Estimates for ideal, clean interfaces

Calculations on R-3 CaPtF6(01-12) on top of R-3 MnTiO3(01-12) with surrogate r2SCAN+rVV10 yield a W_sep of 1.18 J m⁻². With surrogate r2SCAN+rVV10, we obtain for R-3m HgIn(01-12) on P4/mbm V3B2(100) a W_sep of 2.61 J m⁻². Calculations on P42/mnm IrO2(100) on top of P4/mmm PdHg(111) with surrogate r2SCAN+rVV10 yield a W_sep of 1.73 J m⁻². With surrogate r2SCAN+rVV10, we obtain for Fm-3m PtSn2(111) on top of P4/mmm FePt(101) a W_sep of 2.2 J m⁻². Calculations on Pbca HfO2(001) on top of I4/mmm Ca4As2O(001) with surrogate r2SCAN+rVV10 yield a W_sep of 1.23 J m⁻². With surrogate r2SCAN+rVV10, we obtain for P-3m1 HfTe2(0001) on top of P-3m1 PtTe2(0001) a W_sep of 0.39 J m⁻². With surrogate r2SCAN+rVV10, we obtain for P63/mmc SrIn2P2(0001) on P-421m BaSe3(101) a W_sep of 1.03 J m⁻². With surrogate r2SCAN+rVV10, we obtain for I4/mcm Hf2Si(211) on top of F-43m GaN(110) (remark: this method failed a lab check: work of separation) a W_sep of 2.82 J m⁻². With surrogate r2SCAN+rVV10, we obtain for P-3m1 Ag2F(01-11) on top of P213 CoSi(110) a W_sep of 1.9 J m⁻². Calculations on P63/mmc Ti(0001) on top of P63/mmc La(0001) with surrogate r2SCAN+rVV10 yield a W_sep of 2.81 J m⁻². Calculations on Cmcm CaPtO3(010) on top of P42/nmc ZrO2(100) with surrogate r2SCAN+rVV10 yield a W_sep of 1.35 J m⁻². Calculations on P4/mmm NbIr(101) on top of P-3m1 Ge2Sb2Te5(0001) with surrogate r2SCAN+rVV10 (remark: this method failed a lab check: work of separation) yield a W_sep of 1.56 J m⁻².